compound, theory, remark, total dielectric constant (electronic + ionic)
non-crystalline (Nb₂O₅)₀.₃₁₆(Al₂O₃)₀.₂₆₃(Ta₂O₅)₀.₁₇₅(SiO₂)₀.₂₄₆, ML-DFT (r2SCAN), a learned potential made the glass, 12.4
amorphous Sn76Mg16Zn8 oxide, ML-DFT (r2SCAN), a learned potential made the glass, 14.2